Estimates for ideal, clean interfaces

| formula | theory | remark | ideal work of separation [J m-2] |
|---|---|---|---|
| Pm-3m Ti3AlN(110) on Im-3m Cr(100) | estimated r2SCAN+rVV10 | - | 3.85 |
| Fd-3m Ti2C(111) on Fm-3m Pd(111) | estimated r2SCAN+rVV10 | - | 5.78 |
| P6/mmm YSi2(10-10)/P6_3/mmc Ti2GaC(0001) | estimated r2SCAN+rVV10 | - | 3.62 |
| Fm-3m Co(111) on Fm-3m Pb(111) | estimated r2SCAN+rVV10 | - | 2.39 |
| P6/mmm YCu5(0001)/P-3m1 CaZn2As2(0001) | estimated r2SCAN+rVV10 | this method failed a lab check: work of separation | 1.77 |
| Fm-3m Ag(111)/P6_3/mcm Sc5Ge3(10-10) | estimated r2SCAN+rVV10 | - | 2.29 |
| P63mc AlN(10-10) on Pnma BaBr2(101) | estimated r2SCAN+rVV10 | - | 0.91 |
| Pnma Cr3C2(100)/Pm-3m ZrIr3(110) | estimated r2SCAN+rVV10 | - | 5.53 |
| C2/m BiSe2(100)/Fm-3m BaF2(110) | estimated r2SCAN+rVV10 | - | 0.46 |
| P63/mmc Ti(10-10) on I4/mmm Y2BiO2(101) | estimated r2SCAN+rVV10 | - | 2.69 |
| Pm-3m Ti3AlN(111)/P6_222 NbGe2(0001) | estimated r2SCAN+rVV10 | - | 4.33 |
| P6_222 NbSi2(10-10)/P4/mmm CoPt(001) | estimated r2SCAN+rVV10 | - | 5.12 |
| Im-3m V(110) on Pm-3m YPd3(100) | estimated r2SCAN+rVV10 | - | 4.45 |
| Pm-3m Ti3AlC(110) on P6/mmm ThNi2(10-10) | estimated r2SCAN+rVV10 | - | 5.35 |
| Cmc2_1 MoP2(111)/Pm-3m LaCd(110) | estimated r2SCAN+rVV10 | - | 2.46 |
| Pm-3m ZrIr3(111) on Fm-3m Pd(100) | estimated r2SCAN+rVV10 | - | 4.35 |
| Pm-3m CoAl(100)/Pa-3 RuTe2(100) | estimated r2SCAN+rVV10 | this method failed a lab check: work of separation | 2.99 |
| I4_1md NbP(101)/Fm-3m Li2S(111) | estimated r2SCAN+rVV10 | this method failed a lab check: work of separation | 0.49 |
| Fm-3m TaN(100)/I4/mmm Ca4Bi2O(001) | estimated r2SCAN+rVV10 | this method failed a lab check: work of separation | 0.97 |
| Sr-terminated SrVO3(001) covered by Li(110) | estimated r2SCAN+rVV10 | this method has passed no lab check, and failed one on pairs that react | 0.9 |
| V(110) on BeAl2O4(101) (olivine structure) | estimated r2SCAN+rVV10 | this method failed a lab check: a work of adhesion's change between two substrates | 2.18 |
| I4/mmm TiH2(101)/I-42d ZnSiAs2(101) | estimated r2SCAN+rVV10 | this method failed a lab check: work of separation | 0.91 |
| P21/m Pt6Si5(001) on P42/mnm Ti2N(210) | estimated r2SCAN+rVV10 | - | 4.02 |
| Mg(0001) on Bi2O3(−101) (bismite structure) | estimated r2SCAN+rVV10 | this method failed a lab check: a work of adhesion's change between two substrates | 1.1 |
| I4_1/amd YSi2(001)/Pnma BiCuS2(001) | estimated r2SCAN+rVV10 | this method failed a lab check: work of separation | 0.89 |
| I41/amd YSi2(001) on P4/mmm MnPd(001) | estimated r2SCAN+rVV10 | - | 4.22 |
| diamond-structured C(110) covered by Ag(111) | estimated r2SCAN+rVV10 | this method failed its lab check | 1.99 |
| P6_3/mcm Ti5Si3(0001)/Fm-3m Ni(111) | estimated r2SCAN+rVV10 | - | 4.39 |
| P63/mmc Ta4AlC3(0001) on Pm-3m SmRh(100) | estimated r2SCAN+rVV10 | - | 4.62 |
| Fm-3m TaC(100) on Pm-3m ThTe(110) | estimated r2SCAN+rVV10 | - | 1.71 |
| F-43m BeSe(110)/Ia-3 Dy2O3(110) | estimated r2SCAN+rVV10 | - | 1.8 |
| Fd-3m Si(110)/Fm-3m BaF2(111) | estimated r2SCAN+rVV10 | - | 0.84 |